P-3m1 HfS2(0001) on I-42d CuGaTe2(110) by ML-r²SCAN+rVV10 => interface dipole 0.39 eV
In3RuPt2Ga3 (P-62m) by ML-r²SCAN => minimum Drude plasma frequency over polarization directions 4.12 eV
Bi2Se3 (R-3m), Li substituting for Se, Δμ at the growth limit of lowest defect ΔH_f by ML-r²SCAN+rVV10 with HSE06 band edges (remark: further charges may be stable) => formation energy at the VBM for charge state 0 1.03 eV
SnLaCSe2 (P4/nmm) by ML-r²SCAN => single-crystal elastic constant C13 17 GPa
Mg2Au4GaSc3 (P-4m2) by ML-r²SCAN => Im ε_inter at ħω = 0.5 eV 76
OsSn11O24 (Pmmm) by ML-r²SCAN => sub-bandgap reflectance 0.139
PdAu12Cu3 (P4/mmm) by ML-r²SCAN => Im ε_inter at ħω = 1 eV 8.0
Y2Mn3Cu9Ir7 (P-6) by ML-r²SCAN => theoretical density 12.3 g/cm3
GaTlO2 (P21/m) by ML-r²SCAN => F_vib(298 K) 6 meV/atom
NiSr2F6 (P42/mnm) by ML-r²SCAN+U and HSE06 => highest LO frequency of the IR-active modes 495 1/cm
AuTi3 (P4/nmm) by ML-r²SCAN => energy of the lowest-lying plasmon 13.4 eV
Zn6Si2Mo2S3O13 (P-1) by ML-r²SCAN shifted to the HSE06 gap => predicted absorption onset energy minus bandgap 0.103 eV
RhPd3Ni5Fe (P-3) by ML-r²SCAN => max. atomic-sphere spin moment m_s 3.31 μB
Al2KCsAs4P4O24 (P1) by ML-r²SCAN => α_e 37.2 Å³ per formula unit
ZnHf(SeO4)3 (R3c) by ML-r²SCAN => predicted minimum vertical gap between the valence and conduction bands 4.27 eV
Bi13Cu3Ba3Sb8 (130) (Cmcm) by ML-r²SCAN+rVV10 => isotropic surface stress f (tensile positive) 0.58 N/m
Al3Ir2NiTi2Zr (Amm2) by ML-r²SCAN => single-crystal elastic constant C13 127 GPa
RhSn2/c-BN(110) contact by ML-r²SCAN with HSE06 band edges (remark: this method failed a lab check) => p-type Schottky barrier 3.38 eV
AcFePtO6 (P312) by ML-r²SCAN+U => net magnetization 0.003 μB per atom
BiSc4Te2Se (P2/m) by ML-r²SCAN+rVV10 => Im ε_inter at ħω = 3 eV 8.0
LuSI (Pmmn), evaluated at temperature T = 300 K by ML-r²SCAN+rVV10 => heat-carrier mean free path (median) 17.0 nm
MnNiBiO6 (P-1) by ML-r²SCAN shifted to the HSE06 gap => photon energy at which the direct absorption coefficient reaches 1 μm⁻¹ 1.36 eV
HgCu2SiTe2Se2 (C2), Ne in an interstitial position by ML-r²SCAN+rVV10, against HSE06's band edges => ionization energy of the deepest defect level, measured from the nearer band edge 0.161 eV
Ag2Ba5Te2 (C2/m) by ML-r²SCAN+rVV10 => reflectance at 550 nm 22.6 %
Ir(001) on Ti2N(111) (anti-rutile structure) by ML-r²SCAN+rVV10 (remark: this method failed a lab check) => work of adhesion (limited to the metal's work of cohesion) 4.90 J m⁻²
Tl2Sr3Br8 (C2/m) by ML-r²SCAN+rVV10 shifted to the HSE06 gap => photon energy at which the direct absorption coefficient reaches 1 μm⁻¹ 5.06 eV
Si2LaPt (P4/nmm) by ML-r²SCAN => Q_LSP (−ε′/ε″) at 633 nm 0.03
Cu3ScTe3 (R-3) by ML-r²SCAN shifted to the HSE06 gap => ordinary-ray index of refraction at a wavelength of 589 nm 4.33
MoAsN (Pmm2) by ML-r²SCAN => F_vib(298 K) 35 meV/atom
Ag2Tl6Ti18Cs6F3 (I-4m2) by ML-r²SCAN => Fermi velocity v_F (rms) 1.73 ×10⁵ m/s
C20H22N8Pd (P-1) by ML-r²SCAN+rVV10 => VB1–VB2 splitting 0.176 eV
CuCd15Zn5Mg3Sr4 (R3m) by ML-r²SCAN => ρ × λ (worst axis) 25.8 ×10⁻¹⁶ Ω m²